These calculated values have been blurred a little, so none is exact.

Within approximate r2SCAN+rVV10, the work of separation for Li(110) on AlN(11−20) (wurtzite structure) (remark: this method failed its lab check) comes to 1.38 J m-2.
In approximate r2SCAN+rVV10, the work of separation associated with a film of monoclinic Ta₂O₅(100) on rhombohedral BiAlO₃(112̄0) is 0.07 J m-2.
Q: What is the approximate r2SCAN+rVV10 work of separation for a film of tetragonal Hf₂Si(001) on cubic C(100) (remark: this method failed a lab check: work of separation)? A: 4.79 J m-2.
Here the work of separation for a film of tetragonal IrO₂(100) on tetragonal NbIr(100) is given by approximate r2SCAN+rVV10 as about 5.59 J m-2.
Modelling a film of cubic ZnTe(110) on tetragonal Cu₂ZnGeS₄(110) with approximate r2SCAN+rVV10, one finds that the work of separation is about 0.91 J m-2.
Estimated work of separation for a film of cubic HfN(100) on tetragonal ScVO₄(110) (remark: this method failed a lab check: work of separation) (approximate r2SCAN+rVV10): 2.3 J m-2.
At the approximate r2SCAN+rVV10 level, the work of separation for P63/mmc Ti2AlN(0001) on Pnna BiTaO4(100) (remark: this method failed a lab check: work of separation) is 4.41 J m-2.
With the approximate r2SCAN+rVV10 functional, the work of separation for a film of orthorhombic VB(010) on cubic Y₂C₃(100) works out to 2.93 J m-2.
If you need the work of separation for a film of tetragonal InGaSb₂(100) [zincblende (110)] on cubic Rb₂O(100), approximate r2SCAN+rVV10 gives 0.7 J m-2.
In the case of a film of cubic V₃Sb(110) on tetragonal InGaAs₂(100) [zincblende (110)] (remark: this method failed a lab check: work of separation), the work of separation from approximate r2SCAN+rVV10 is 3.6 J m-2.
Q: What is the approximate r2SCAN+rVV10 work of separation for the CrB-type YSi(111)/Tl(0001) interface? A: about 1.05 J m-2.
Our approximate r2SCAN+rVV10 estimate of the work of separation for the B-type pentoxide-type Ta₂O₅(110)/Ir(001) interface (remark: this method failed a lab check: a work of adhesion's change between two substrates) is about 1.62 J m-2.
The work of separation for K(110) on ZrO2(001) (baddeleyite structure) (remark: this method failed a lab check: a work of adhesion's change between two substrates), according to approximate r2SCAN+rVV10, is about 1.1 J m-2.
The approximate r2SCAN+rVV10 work of separation for P63/mmc Hf(10-10) on I4/m Ga2Te5(100) (remark: this method failed a lab check: work of separation) is 2.40 J m-2.
At the approximate r2SCAN+rVV10 level, the work of separation for P63/mmc Hf3Al3C5(0001) on P21/m TiS3(001) (remark: this method failed a lab check: work of separation) is 2.2 J m-2.
According to approximate r2SCAN+rVV10, the work of separation for the rock salt-type KBr(110)/Ti(0001) interface (remark: this method failed a lab check: a work of adhesion's change between two substrates) equals about 1.24 J m-2.
